formula; method; valence offset (film less substrate) [eV]
lithium iodide (100) on scandium phosphate (100); ML-r2SCAN+rVV10 with HSE06 band edges; 2.95